formula & space group & system & functional & remark & (+/0) level relative to the valence band maximum [eV] \\
\hline
Cs$_{2}$NaInBi$_{2}$ & Ibam & tin substitutional on indium ($\mathrm{Sn_{In}}$) & ML-hybrid DFT (HSE06) & further charges may be stable & 0.75 \\
CaInF$_{5}$ & C2/c & scandium substitutional on indium ($\mathrm{Sc_{In}}$) & ML-DD-RSH-CAM & further charges may be stable & 3.58 \\
SrAu$_{2}$Se$_{2}$ & I4$_{1}$/amd & selenium-on-strontium antisite ($\mathrm{Se_{Sr}}$) & ML-hybrid DFT (HSE06) & further charges may be stable & 0.19 \\
GeSnO$_{4}$ & Cmmm & oxygen vacancy ($\mathrm{V_{O}}$) & ML-r2SCAN with HSE06 band edges & further charges may be stable & 2.38 \\
HfSe$_{2}$ & R$\bar{3}$m & nitrogen substitutional on selenium ($\mathrm{N_{Se}}$) & ML-hybrid DFT (HSE06) & further charges may be stable & 0.01 \\
BaYSi$_{4}$N$_{7}$ & P6$_{3}$mc & nitrogen-on-barium antisite ($\mathrm{N_{Ba}}$) & ML-hybrid DFT (HSE06) & further charges may be stable & 1.02 \\
HgBeTe2 & I-42d & La_Hg defect & ML-hybrid DFT (HSE06) & further charges may be stable & 1.57 \\
In6O7 & P21/m & Cl on O's site & ML-hybrid DFT (HSE06) & further charges may be stable & 1.11 \\